{"formula": "W3Au in contact with SiO2", "xc": "ML-r2SCAN", "remark": "a learned potential made the glass; this method failed a lab check", "effective work function [eV]": 4.35}
{"formula": "Sr2Ni(PO4)2", "sg": "P21/c", "xc": "ML-r2SCAN+U and HSE06", "electronic permittivity": 2.73}
{"formula": "BaPtO3", "sg": "Pbca", "case": "O migration by the vacancy mechanism, charge: -2, path: the easiest", "xc": "ML-HSE06 on a learned potential's paths", "migration barrier [eV]": 1.35}
{"formula": "La2MgO2Se2", "sg": "P42/nmc", "xc": "ML-HSE06", "predicted band gap [eV]": 3.52}
{"formula": "β-Al1.5In0.25Ga0.25O3/β-(Al0.375Ga0.625)2O3 heterostructure on β-AlIn0.25Ga0.75O3(−201)", "xc": "an ML model of a dielectric-dependent hybrid+SOC", "remark": "this method failed a lab check", "hole barrier from the first layer into the second [eV]": -0.05}
{"formula": "Ba4Mg2TaSbO11F", "sg": "I4mm", "xc": "ML-HSE06", "predicted band gap [eV]": 0.00}
{"formula": "Al0.6Ti0.4O1.7 on GaAs", "xc": "ML-r2SCAN with hybrid band edges", "remark": "a learned potential made the glass; this method failed a lab check", "electron barrier [eV]": 1.23}
{"formula": "ordered Cd0.5Zn0.5Se", "sg": "Cm", "xc": "ML-r2SCAN", "mean electron mass [m_e]": 0.116}
{"formula": "YCuOTe", "sg": "Pnna", "case": "temperature: 300", "xc": "ML-r2SCAN", "mean lattice thermal conductivity with one isotope of each element at 300 K by the Boltzmann equation in r2SCAN [W/(m K)]": 1.31}
{"formula": "Pt (111) grown on RuO2 (100)", "xc": "ML-r2SCAN+rVV10", "remark": "this method failed a lab check", "work of separation [J/m²]": 1.91}
{"formula": "CdMoS4", "sg": "Amm2", "case": "manganese incorporated on the molybdenum sublattice", "xc": "ML-r2SCAN+rVV10 with HSE06 band edges", "remark": "further charges may be stable", "transition level above valence band (0/-1) [eV]": 0.88}
{"formula": "Sm/GaAs (110) interface", "xc": "ML-r2SCAN", "interface energy [J/m²]": -3.31}
{"formula": "AlAsO4", "sg": "P42/m", "case": "temperature: 300", "xc": "ML-r2SCAN", "mean lattice thermal conductivity with one isotope of each element at 300 K by the Boltzmann equation in r2SCAN [W/(m K)]": 13.5}
{"formula": "Ni2B (101) covered by Os (0001)", "xc": "ML-r2SCAN+rVV10", "remark": "this method failed a lab check", "work of separation [J/m²]": 4.93}
{"formula": "ZnSe (100) grown on MgMoO4 (110)", "xc": "ML-r2SCAN+rVV10", "remark": "this method failed a lab check", "work of separation [J/m²]": 0.44}
{"formula": "Zr2CrMn2Ni13", "sg": "P-62m", "xc": "ML-r2SCAN", "bulk modulus [GPa]": 183}